Ti3CuGa2 (P4/mmm)
functional: ML-PBEsol
electrical resistivity at 300 K: 26.6 μΩ-cm

Y3V7Ga6Ge7 (R3m)
functional: ML-r²SCAN
electrical resistivity at 300 K: 122 μΩ-cm

MnIrSi (P63/mmc, hexagonal)
functional: ML-r²SCAN
electrical resistivity at 300 K: 31.0 μΩ-cm

Li2CuAl (F-43m, cubic)
functional: ML-r²SCAN
electrical resistivity at 300 K: 5.8 μΩ-cm

Hf6Zr18CoPd3PtRh3 (P4/mmm, tetragonal)
functional: ML-r²SCAN
electrical resistivity at 300 K: 57 μΩ-cm

ThIr2Ge2 (I4/mmm)
functional: ML-r²SCAN
electrical resistivity at 300 K: 32.5 μΩ-cm

Pd5SnW (Pmm2, orthorhombic)
functional: ML-PBEsol+SOC
electrical resistivity at 300 K: 35.0 μΩ-cm

Co2MnZn (Fm-3m)
functional: ML-PBEsol
electrical resistivity at 300 K: 33.2 μΩ-cm